tetragonal AgLaCa₂F₈ (space group No. 139)
functional: ML-GW (G0W0@HSE06)
estimated band-gap energy: 8.0 eV

RbK(ClO4)2 (space group R-3m)
functional: ML-HSE06
estimated band-gap energy: 8.0 eV

CaTm2Y2O7 (space group P42/mnm)
functional: ML-HSE06
remark: 4f levels left out
estimated band-gap energy: 5.3 eV

orthorhombic GaSiCN (space group No. 31)
functional: ML-evGW0
estimated band-gap energy: 4.4 eV

C36H28As2CuO2 (space group P-1)
functional: ML-HSE06
estimated band-gap energy: 2.7 eV

MgTiO3·5H2O (space group P21/c)
functional: ML-HSE06
estimated band-gap energy: 5.6 eV

orthorhombic CTe (space group No. 62)
functional: ML-GW (G0W0@r2SCAN)
estimated band-gap energy: 2.1 eV

cubic TiGe (space group No. 225)
functional: ML-HSE06
estimated band-gap energy: 0.0 eV

monoclinic CeY₂Cs₂S₆ (space group No. 12)
functional: ML-HSE06
estimated band-gap energy: 2.5 eV

trigonal Sn₂AuCuPd₂Ti₃ (space group No. 156)
functional: ML-HSE06
estimated band-gap energy: 0.5 eV

orthorhombic TiInO₃ (space group No. 61)
functional: ML-GW (G0W0@HSE06)
estimated band-gap energy: 3.4 eV

orthorhombic Pb₃O₄ (space group No. 55)
functional: ML-HSE06
estimated band-gap energy: 1.9 eV